MoP(10-10) on a CaZrN2(001) (P4/nmm) substrate
functional: ML-r2SCAN+rVV10 with HSE06 band edges
remark: this method failed a lab check
n-SBH: 1.13 eV

Fm-3m Ag(111) on Pnma SrSnO3(001)
functional: ML-r2SCAN+rVV10 with HSE06 band edges
remark: this method failed a lab check
n-SBH: 0.43 eV

Zr(0001) on a MoSe2(0001) substrate
functional: ML-r2SCAN+rVV10 with HSE06 band edges
remark: this method failed a lab check
n-SBH: 0.61 eV

Cmcm NiB(010) on Fm-3m Li3Sb(110), fit 4
functional: ML-r2SCAN+rVV10 with HSE06 band edges
remark: this method failed a lab check
n-SBH: 0.64 eV

Cu(111) on a Ge2ON2(110) substrate
functional: ML-r2SCAN+rVV10 with HSE06 band edges
remark: this method failed a lab check
n-SBH: 1.94 eV

Hf(10-11) on a ScAlO3(100) substrate
functional: ML-r2SCAN+rVV10 with HSE06 band edges
remark: this method failed a lab check
n-SBH: 1.69 eV

R-3c Ni3C(10-14) on Fm-3m Li3Sb(110)
functional: ML-r2SCAN+rVV10 with HSE06 band edges
remark: this method failed a lab check
n-SBH: 0.63 eV

ZrPtGe(001) on a Xe(111) substrate
functional: ML-r2SCAN+rVV10 with HSE06 band edges
remark: this method failed a lab check
n-SBH: 2.81 eV

Nb5Se4(100) on a Lu2SiO5(20-1) substrate
functional: ML-r2SCAN+rVV10 with HSE06 band edges
remark: this method failed a lab check
n-SBH: 2.40 eV

ScB2(0001) on a CsPbCl3(100) substrate
functional: ML-r2SCAN+rVV10 with HSE06 band edges
remark: this method failed a lab check
n-SBH: 0.65 eV

ZrW2(100) on a RhF3(0001) substrate
functional: ML-r2SCAN+rVV10 with HSE06 band edges
remark: this method failed a lab check
n-SBH: 0.90 eV

Fm-3m TbAs(100) on I41/amd HfSiO4(110)
functional: ML-r2SCAN+rVV10 with HSE06 band edges
remark: this method failed a lab check; 4f levels left out
n-SBH: 2.00 eV

Cu(111) on a Th3N4(0001) substrate
functional: ML-r2SCAN+rVV10 with HSE06 band edges
remark: this method failed a lab check
n-SBH: 0.86 eV

I41md NbP(001) on P42/nmc ZrO2(100)
functional: ML-r2SCAN+rVV10 with HSE06 band edges
remark: this method failed a lab check
n-SBH: 1.28 eV

Ti2InN(0001) on a CaMg2Bi2(0001) substrate
functional: ML-r2SCAN+rVV10 with HSE06 band edges
remark: this method failed a lab check
n-SBH: 0.15 eV

Pd(111) on a CrN(100) substrate
functional: ML-r2SCAN+rVV10 with HSE06 band edges
remark: this method failed a lab check
n-SBH: 0.53 eV

CoSi2(111) on an AlF3(01-12) substrate
functional: ML-r2SCAN+rVV10 with HSE06 band edges
remark: this method failed a lab check
n-SBH: 2.62 eV

Co2Al9(001) on a SrAgP(0001) substrate
functional: ML-r2SCAN+rVV10 with HSE06 band edges
remark: this method failed a lab check
n-SBH: 0.84 eV

ZrRh3(100) on a La4Ti3O12(0001) substrate
functional: ML-r2SCAN+rVV10 with HSE06 band edges
remark: this method failed a lab check
n-SBH: 0.47 eV

Na(110) on a TiO2(112) (I4_1/amd) substrate
functional: ML-r2SCAN+rVV10 with HSE06 band edges
remark: this method failed a lab check
n-SBH: 0.13 eV

FeCo(110) on a tetragonal GeO2(100) substrate
functional: ML-r2SCAN+rVV10 with HSE06 band edges
remark: this method failed a lab check
n-SBH: 0.30 eV

P-3m1 PtSe2(0001) on Pnma Sr2Ge(100)
functional: ML-r2SCAN+rVV10 with HSE06 band edges
remark: this method failed a lab check
n-SBH: 0.71 eV

P63/mmc NiAs(10-11) on Fm-3m CaO(100)
functional: ML-r2SCAN+rVV10 with HSE06 band edges
remark: this method failed a lab check
n-SBH: 2.52 eV

Fm-3m Ir(111) on C2/c ZnSiO3(010)
functional: ML-r2SCAN+rVV10 with HSE06 band edges
remark: this method failed a lab check
n-SBH: 2.28 eV